Estimates for ideal, clean interfaces

estimated r2SCAN+rVV10 gives rhombohedral Y2C (10-14) on a β-Ta2N (10-10) substrate a separation work of 3.94 J m-2.
estimated r2SCAN+rVV10 gives cubic LiBr (100) on a tetragonal SrCu2O2 (101) substrate a separation work of 0.53 J m-2.
estimated r2SCAN+rVV10 predicts that tetragonal Mo5Si3 (101) on a hexagonal YGa2 (10-11) substrate has a separation work of 2.9 J m-2.
estimated r2SCAN+rVV10 gives orthorhombic LaRh (010) on a rhombohedral TlBiS2 (0001) substrate (remark: this method failed a lab check: work of separation) a separation work of 0.75 J m-2.
estimated r2SCAN+rVV10 gives Pnma TiSi(001) on Cmcm CaSO4(001) (remark: this method failed a lab check: work of separation) a separation work of 0.49 J m-2.
estimated r2SCAN+rVV10 predicts that P-62m TaN(10-10) on Fd-3m YIr2(110) has a separation work of 4.06 J m-2.
estimated r2SCAN+rVV10 predicts that tetragonal HgI2 (001) on a hexagonal Si3N4 (11-20) substrate has a separation work of 0.46 J m-2.
estimated r2SCAN+rVV10 predicts that K(110) on B-ended MgB2(10−14) (aluminium diboride structure) (remark: this method has passed no lab check, and failed one on pairs that react) has an ideal work of separation (W_sep) of 1.01 J m-2.
estimated r2SCAN+rVV10 predicts that hexagonal MnAs (10-10) on an orthorhombic IrGe (001) substrate has a separation work of 2.62 J m-2.
estimated r2SCAN+rVV10 gives face-centered cubic Pb (110) on a cubic Fe (111) substrate a separation work of 2.64 J m-2.
estimated r2SCAN+rVV10 gives trigonal TiTe2 (0001) on a tetragonal Bi2O2Se (112) substrate (remark: this method failed a lab check: work of separation) a separation work of 0.37 J m-2.
estimated r2SCAN+rVV10 gives cubic Yb (110) on a tetragonal Ni3P (110) substrate a separation work of 2.43 J m-2.
estimated r2SCAN+rVV10 predicts that hexagonal NbN (10-11) on a hexagonal Si3N4 (10-10) substrate (remark: this method failed a lab check: work of separation) has a separation work of 4.26 J m-2.
estimated r2SCAN+rVV10 predicts that orthorhombic Pd2B (110) on a hexagonal TiB2 (0001) substrate has a separation work of 4.31 J m-2.
estimated r2SCAN+rVV10 predicts that the Tl (0001)–SrO-terminated SrTiO3 (001) interface (remark: this method failed a lab check: a work of adhesion's change between two substrates) has an ideal work of separation (W_sep) of 0.49 J m-2.
estimated r2SCAN+rVV10 gives TaN (10-10) (P-62m) on a cubic LuRh2 (111) substrate a separation work of 4.19 J m-2.
estimated r2SCAN+rVV10 gives hexagonal V2AlC (0001) on a rhombohedral Y2C (10-14) substrate a separation work of 2.95 J m-2.
estimated r2SCAN+rVV10 predicts that D0a Cu3Al (021) on a trigonal ZrTe2 (0001) substrate has a separation work of 0.8 J m-2.
estimated r2SCAN+rVV10 gives P63/mmc Tm(0001) on I41/a ZrGeO4(112) (remark: this method failed a lab check: work of separation) a separation work of 3.71 J m-2.
estimated r2SCAN+rVV10 gives cubic TbHg (100) on a scheelite-type CaZnF4 (101) substrate (remark: this method failed a lab check: work of separation) a separation work of 2.36 J m-2.
estimated r2SCAN+rVV10 predicts that Pm-3m TbMg(100) on Fm-3m PaAs(100) has a separation work of 2.3 J m-2.
estimated r2SCAN+rVV10 gives cubic HfN (100) on a hexagonal Ti2GaC (0001) substrate a separation work of 2.7 J m-2.
estimated r2SCAN+rVV10 predicts that orthorhombic Cr3C2 (001) on an orthorhombic Ag2O3 (110) substrate (remark: this method failed a lab check: work of separation) has a separation work of 6.33 J m-2.
estimated r2SCAN+rVV10 gives Pt(001) on CaTiO3(100) (orthorhombic perovskite structure) (remark: this method failed a lab check: a work of adhesion's change between two substrates) an ideal work of separation (W_sep) of 1.11 J m-2.